Estimated by a model fitted to DFT

Compound & Theory & Remark & Interfacial work of separation [J/m²] \\
\hline
Fd-3m ZrMo2(110) on P31c Si3N4(10-10) & estimated r2SCAN+rVV10 & this method failed a lab check: work of separation & 3.78 \\
Pd(110) covered by Ti5Si3(10-11) & estimated r2SCAN+rVV10 & - & 4.99 \\
PtGe2(110) covered by Cr3C2(001) & estimated r2SCAN+rVV10 & - & 2.85 \\
P4/mmm CuAu(001) on Fm-3m Pt(111) & estimated r2SCAN+rVV10 & - & 4.31 \\
Sr4P2O(001) covered by V3Si(100) & estimated r2SCAN+rVV10 & this method failed a lab check: work of separation & 2.16 \\
MgTe2(110) covered by Cu2O(110) & estimated r2SCAN+rVV10 & - & 1.47 \\
SeO2(100) covered by Bi2SiO5(110) & estimated r2SCAN+rVV10 & - & 0.43 \\
LiF(100) covered by Lu(10-10) & estimated r2SCAN+rVV10 & this method failed a lab check: work of separation & 0.72 \\
I4/mcm Ta5Si3(110) on Pnnm CrB4(001) & estimated r2SCAN+rVV10 & - & 4.59 \\
Pnma IrSi(011) on P63/mmc Ti3Al(10-10) & estimated r2SCAN+rVV10 & - & 4.07 \\
Pnma Sr3SiO(010) on Fd-3m Lu2Ti2O7(100) & estimated r2SCAN+rVV10 & - & 2.25 \\
Te(10-10) covered by RuB2(001) & estimated r2SCAN+rVV10 & this method failed a lab check: work of separation & 2.08 \\
ScAl3(111) covered by MgPd(111) & estimated r2SCAN+rVV10 & - & 2.88 \\
ThCl4(001) covered by CuRhO2(01-12) & estimated r2SCAN+rVV10 & - & 0.97 \\
In(101) covered by hexagonal La(0001) & estimated r2SCAN+rVV10 & - & 2.07 \\
In(001) covered by V5Si3(100) & estimated r2SCAN+rVV10 & - & 2.94 \\
CdTe(110) covered by LaCd(100) & estimated r2SCAN+rVV10 & this method failed a lab check: work of separation & 1.72 \\
monoclinic MoO2(10-1) covered by ScAl3(111) & estimated r2SCAN+rVV10 & - & 2.8 \\
Ca4Sb2O(001) covered by V3B2(100) & estimated r2SCAN+rVV10 & this method failed a lab check: work of separation & 1.69 \\
BeSe(100) covered by Pt(110) & estimated r2SCAN+rVV10 & this method failed a lab check: work of separation & 2.27 \\
Fm-3m Ir2P(110) on P63/mmc Ti(10-11) & estimated r2SCAN+rVV10 & - & 5.37 \\
Ir(110) covered by Pt3Ge(112) & estimated r2SCAN+rVV10 & - & 4.37 \\
BaAl2Te4(100) covered by Pd2Si(10-10) & estimated r2SCAN+rVV10 & this method failed a lab check: work of separation & 0.76 \\
rhombohedral GeTe(11-20) covered by VB(111) & estimated r2SCAN+rVV10 & this method failed a lab check: work of separation & 1.92 \\